Estimates for ideal, clean interfaces

Calculations on LaAlO$_{3}$(10−14) (rhombohedral perovskite type) with a Sr(111) overlayer with ML-predicted r2SCAN+rVV10 (remark: this method failed a lab check: a work of adhesion's change between two substrates) yield a work of interfacial separation per unit area of 1 J m⁻².

With ML-predicted r2SCAN+rVV10, we obtain for cubic LiZn(110) on a hexagonal SrAs(10-10) substrate (remark: this method failed a lab check: work of separation) an interface separation energy of 1.27 J m⁻².

Calculations on orthorhombic CoGe$_{2}$(111) on a tetragonal W$_{2}$B(211) substrate with ML-predicted r2SCAN+rVV10 yield an interface separation energy of 3.52 J m⁻².

With ML-predicted r2SCAN+rVV10, we obtain for orthorhombic Ba$_{2}$ZnBi$_{2}$(010) on a monoclinic ZnSiO$_{3}$(110) substrate an interface separation energy of 0.81 J m⁻².

With ML-predicted r2SCAN+rVV10, we obtain for C2/c CaAl4O7(100) on P312 SrGeTeO6(11-20) an interface separation energy of 1.74 J m⁻².

With ML-predicted r2SCAN+rVV10, we obtain for S-terminated Ti$_{2}$SC(0001) (211 MAX type) with a Rh(001) overlayer (remark: this method has passed no lab check, and failed one on pairs that react) a work of interfacial separation per unit area of 2.79 J m⁻².

With ML-predicted r2SCAN+rVV10, we obtain for tetragonal CoPt(001) on an orthorhombic OsAs$_{2}$(101) substrate (remark: this method failed a lab check: work of separation) an interface separation energy of 3.24 J m⁻².

With ML-predicted r2SCAN+rVV10, we obtain for monoclinic TaSb$_{2}$(001) on a tetragonal FeNi(001) substrate an interface separation energy of 4.18 J m⁻².

With ML-predicted r2SCAN+rVV10, we obtain for P63/mmc Lu(0001) on Pm-3n V3Sn(100) an interface separation energy of 3.18 J m⁻².

Calculations on tetragonal Zr$_{3}$Si(100) on an orthorhombic MoP$_{2}$(021) substrate with ML-predicted r2SCAN+rVV10 yield an interface separation energy of 3.35 J m⁻².

Calculations on LiCl(110) (rock salt type) with a La(001) overlayer with ML-predicted r2SCAN+rVV10 (remark: this method failed a lab check: a work of adhesion's change between two substrates) yield a work of interfacial separation per unit area of 0.46 J m⁻².

Calculations on cubic CaSe(100) on a hexagonal YCuO$_{2}$(11-22) substrate with ML-predicted r2SCAN+rVV10 yield an interface separation energy of 0.88 J m⁻².

With ML-predicted r2SCAN+rVV10, we obtain for hexagonal ScB$_{2}$(10-11) on a tetragonal Sr$_{4}$As$_{2}$O(001) substrate (remark: this method failed a lab check: work of separation) an interface separation energy of 1.07 J m⁻².

With ML-predicted r2SCAN+rVV10, we obtain for cubic Pd(100) on a cubic MgCu$_{2}$(100) substrate an interface separation energy of 3.56 J m⁻².

With ML-predicted r2SCAN+rVV10, we obtain for trigonal Ni$_{2}$In$_{3}$(10-10) on a cubic Nb$_{3}$Sn(100) substrate an interface separation energy of 3.46 J m⁻².

With ML-predicted r2SCAN+rVV10, we obtain for Pnma Nb2C(011) on P-6m2 TaN(10-10) an interface separation energy of 2.24 J m⁻².

With ML-predicted r2SCAN+rVV10, we obtain for SnSe(100) (Pnma) on a cubic Ca$_{2}$Nb$_{2}$O$_{7}$(110) substrate an interface separation energy of 0.33 J m⁻².

With ML-predicted r2SCAN+rVV10, we obtain for cubic Mo(100) on an orthorhombic CuSe$_{2}$(101) substrate an interface separation energy of 4.62 J m⁻².

With ML-predicted r2SCAN+rVV10, we obtain for I-42m Cu2WS4(001) on Fm-3m Mg2Si(111) an interface separation energy of 0.56 J m⁻².

Calculations on cubic HfN(100) on a rhombohedral NaInSe$_{2}$(11-20) substrate with ML-predicted r2SCAN+rVV10 (remark: this method failed a lab check: work of separation) yield an interface separation energy of 1.43 J m⁻².

With ML-predicted r2SCAN+rVV10, we obtain for P63/mmc Tc(10-10) on I-4 BAsO4(100) (remark: this method failed a lab check: work of separation) an interface separation energy of 2.2 J m⁻².

With ML-predicted r2SCAN+rVV10, we obtain for Pm-3m SrHg(111) on Pm-3m YbPd(111) an interface separation energy of 1.81 J m⁻².

With ML-predicted r2SCAN+rVV10, we obtain for orthorhombic Ta$_{5}$B$_{6}$(010) on an orthorhombic TiGe$_{2}$(001) substrate an interface separation energy of 3.6 J m⁻².

With ML-predicted r2SCAN+rVV10, we obtain for cubic Pt(111) on a tetragonal InGaP$_{2}$(112) [zincblende (110)] substrate (remark: this method failed a lab check: work of separation) an interface separation energy of 2.86 J m⁻².